Caption: CuCON unit cell. ML-estimated electron work function: 5.20 eV.